Estimates, from a fitted model

# ML-estimated band-gap energy [eV]; ML-estimated enthalpy of formation [eV/atom]; ML-estimated total thermal conductivity [W/(m K)]
BeZn3S4: 4.11 -1.09 7.0
Mg3Tl2Te4: 1.84 -0.76 0.76
Re3S7Br7: 1.44 -0.44 2.08
MnBi3.94Sb0.06Te7: 0.14 -0.23 1.20
Cs3Ag2Br5: 3.72 -1.48 0.289
SrCaGaGeN: 0.74 -0.77 2.42
Cu2CdSn2S6 (Cc): 1.21 -0.50 1.40
Na0.016Ni0.984O: 3.85 -1.26 23.6